Cs3TlBe2Si2Te8 in P222 (temperature: 300) was studied in ML-r²SCAN, where its average lattice thermal conductivity κ_L at room temperature without isotope scattering (Boltzmann transport equation, r2SCAN) equals 0.31 W/(m·K).
Zr2Sc2Te3Se3S3N3 in Pm (temperature: 300) was studied in ML-r²SCAN, where its average lattice thermal conductivity κ_L at room temperature without isotope scattering (Boltzmann transport equation, r2SCAN) equals 4 W/(m·K).
Within ML-r²SCAN+rVV10, O13Pb7Sn4 in P-3m1 (temperature: 300) is found to have an average lattice thermal conductivity κ_L at room temperature without isotope scattering (Boltzmann transport equation, r2SCAN) of 1.9 W/(m·K).
Within ML-r²SCAN, ThRh2Os2As10P2 in C2/m (temperature: 300) is found to have an average lattice thermal conductivity κ_L at room temperature without isotope scattering (Boltzmann transport equation, r2SCAN) of 5 W/(m·K).
Ba2InO3I in P4/nmm was studied in ML-r²SCAN, where its average lattice thermal conductivity κ_L at room temperature without isotope scattering (Boltzmann transport equation, r2SCAN) equals 1.9 W/(m·K).
LuO6Y3 in R-3 (at 300 K) was studied in ML-r²SCAN, where its lattice thermal conductivity κ_pure of isotopically pure material equals 12 W/(m·K).
Within ML-r²SCAN+rVV10, Li3S4TiTl in P-43m (at 300 K) is found to have a lattice thermal conductivity κ_pure of isotopically pure material of 1.1 W/(m·K).
Within ML-r²SCAN, H2LuO2Sc in P-4m2 (temperature: 300) is found to have an average lattice thermal conductivity κ_L at room temperature without isotope scattering (Boltzmann transport equation, r2SCAN) of 14 W/(m·K).
AgAlBr4 in I-4 (at 300 K) was studied in ML-r²SCAN+rVV10, where its lattice thermal conductivity κ_pure of isotopically pure material equals 0.4 W/(m·K).
Zn2HfF8 in C2/m (at 300 K) was studied in ML-r²SCAN, where its lattice thermal conductivity κ_pure of isotopically pure material equals 2.6 W/(m·K).
BBe2F2O3Rb in R32 (at 300 K) was studied in ML-r²SCAN, where its lattice thermal conductivity κ_pure of isotopically pure material equals 4 W/(m·K).
O5Sr2Zn3 in Pc (at 300 K) was studied in ML-r²SCAN, where its lattice thermal conductivity κ_pure of isotopically pure material equals 2.5 W/(m·K).
Within ML-r²SCAN, HgS3Te in R3c (at 300 K) is found to have a lattice thermal conductivity κ_pure of isotopically pure material of 0.6 W/(m·K).
Ca6ZrSe8 in Fm-3m (at 300 K) was studied in ML-r²SCAN+rVV10, where its lattice thermal conductivity κ_pure of isotopically pure material equals 5 W/(m·K).
Within ML-r²SCAN, Sr2SnGeTe4 in R-3m is found to have an average lattice thermal conductivity κ_L at room temperature without isotope scattering (Boltzmann transport equation, r2SCAN) of 0.9 W/(m·K).
Al3LiMgN4 in I41/a was studied in ML-r²SCAN, where its average lattice thermal conductivity κ_L at room temperature without isotope scattering (Boltzmann transport equation, r2SCAN) equals 9 W/(m·K).
Within ML-r²SCAN, Mg2Te3Zn in Cmc21 (temperature: 300) is found to have an average lattice thermal conductivity κ_L at room temperature without isotope scattering (Boltzmann transport equation, r2SCAN) of 10 W/(m·K).
Within ML-r²SCAN+rVV10, Mn7Fe7Te15S2 in I-4 (at 300 K) is found to have a lattice thermal conductivity κ_pure of isotopically pure material of 2.8 W/(m·K).
BaNiO5Y2 in Immm (at 300 K) was studied in ML-r²SCAN+U, where its lattice thermal conductivity κ_pure of isotopically pure material equals 3 W/(m·K).
Within ML-r²SCAN, Ba2O2Se2SrZn in P4mm (at 300 K) is found to have a lattice thermal conductivity κ_pure of isotopically pure material of 2.5 W/(m·K).
La3AsO3 in C2/m (at 300 K) was studied in ML-r²SCAN, where its lattice thermal conductivity κ_pure of isotopically pure material equals 2.5 W/(m·K).
Co9FeO20 in P-1 (at 300 K) was studied in ML-r²SCAN+U, where its lattice thermal conductivity κ_pure of isotopically pure material equals 57 W/(m·K).
Within ML-r²SCAN+rVV10, ordered InSb0.25P0.75 in P-4m2 (at 300 K) is found to have a lattice thermal conductivity κ_pure of isotopically pure material of 17 W/(m·K).
HgAsP3 in P3m1 was studied in ML-r²SCAN, where its average lattice thermal conductivity κ_L at room temperature without isotope scattering (Boltzmann transport equation, r2SCAN) equals 3 W/(m·K).
Within ML-r²SCAN, Er3InLa3Ni4O28Tb9 in P-1 (at 300 K) is found to have a lattice thermal conductivity κ_pure of isotopically pure material of 2.8 W/(m·K).
As2BaSn in I-42d (at 300 K) was studied in ML-r²SCAN+rVV10, where its lattice thermal conductivity κ_pure of isotopically pure material equals 0.7 W/(m·K).
Within ML-r²SCAN, AlBa2O5Sc in P21/c (at 300 K) is found to have a lattice thermal conductivity κ_pure of isotopically pure material of 2.4 W/(m·K).
O7Ta2Zr in P-1 (at 300 K) was studied in ML-r²SCAN, where its lattice thermal conductivity κ_pure of isotopically pure material equals 6 W/(m·K).
H6Mg2Na2Ni in Pnma (at 300 K) was studied in ML-r²SCAN, where its lattice thermal conductivity κ_pure of isotopically pure material equals 3.2 W/(m·K).
Within ML-r²SCAN+rVV10, Ag3Bi3Ca3CrIn3Se15 in P2 (at 300 K) is found to have a lattice thermal conductivity κ_pure of isotopically pure material of 0.6 W/(m·K).
ZnCl2 in P-1 (temperature: 300) was studied in ML-r²SCAN+rVV10, where its average lattice thermal conductivity κ_L at room temperature without isotope scattering (Boltzmann transport equation, r2SCAN) equals 1.1 W/(m·K).
Sn2AgAlS4 in P21/c (at 300 K) was studied in ML-r²SCAN+rVV10, where its lattice thermal conductivity κ_pure of isotopically pure material equals 0.7 W/(m·K).